formula, symmetry, system, functional, electron band mass [m0]
SrIn₂Se₄, Cmcm, -, ML-r2SCAN+rVV10, 0.201
CsTlCdCl₄, P2₁/m, -, ML-r2SCAN+rVV10, 0.87
RbAgTiO3, P21/c, -, ML-r²SCAN, 1.63
ZrTi₄Fe₃S₈O₅, P2₁/c, -, ML-r2SCAN+U, 3.8
ordered In₀.₈Al₀.₂Sb, R3m, -, ML-r2SCAN+rVV10, 0.050
CaCdW2F12, Cmc21, -, ML-r2SCAN+U, 10.2
KInS₂, C2/c, -, ML-r2SCAN+rVV10, 0.32
Na9Li3Sc4Bi8S24, Cmc21, -, ML-r²SCAN, 0.59
K₂MgRuH₆, P3̄m1, -, ML-r²SCAN, 0.92
CrHfPdO₆, I4₁/a, -, ML-r2SCAN+U, 2.58
RaSrTe₂Os₂O₁₂, P2/c, -, ML-r²SCAN, 9.7
Sr₃ZnGe₂O₈, P3̄m1, -, ML-r²SCAN, 0.37
Rb₃I₂O₂F₁₀, C2/m, -, ML-r²SCAN, 11.8
SrBi₂O₄, R3̄m, -, ML-r2SCAN+rVV10, 1.11
Li₂FeScSi₄O₁₂, C2/c, -, ML-r2SCAN+U, 48
AcBiCd₂O₆, R3, -, ML-r²SCAN, 0.32
Bi2PdAuO6, P21/c, -, ML-r²SCAN, 1.28
Li₃Tl(NO₃)₄, R32, -, ML-r²SCAN, 5.4
Bi₂HgF₁₂, P1̄, -, ML-r2SCAN+rVV10, 0.77
scandium disilicate, C2/m, -, "ML-r2SCAN+rVV10, without spin-orbit coupling, over all directions", 2.24
Cs₃TeC₉N₉O₅, P1, -, "ML-r2SCAN+rVV10, without spin-orbit coupling, over all directions", 13.6
Si₆Ag₅Ge₄P₁₅, P2₁, -, ML-r2SCAN+rVV10, 0.45
Cu₂HgSnTe₄, I4̄2m, -, ML-r2SCAN+rVV10, 0.113
Cu4I3Br, Pm, carriers: electrons, "ML-HSE06 without spin-orbit coupling, over all directions", 0.243
Th₃Sb₄, I4̄3d, -, "ML-HSE06 with spin-orbit coupling where it matters, over all directions", 0.253
Li₂HgSBr₂, Cmc2₁, -, ML-r2SCAN+rVV10, 0.51
Bi₄TeWO₁₂, Cc, -, ML-r²SCAN, 1.05
C₁₂H₂₅NO₁₃, P1, -, ML-r2SCAN+rVV10, 10.4
Ni₅IrO₄(ScO₃)₂, C2, -, ML-r2SCAN+U, 5.7
Ge₉O₃N₁₀, P2₁/m, -, "ML-r2SCAN+rVV10, without spin-orbit coupling, over all directions", 0.34
Na₂LiScBr₃Cl₃, Cmm2, -, ML-r2SCAN+rVV10, 6.7
Ba4BrN2Cl, P1, -, ML-r2SCAN+rVV10, 0.75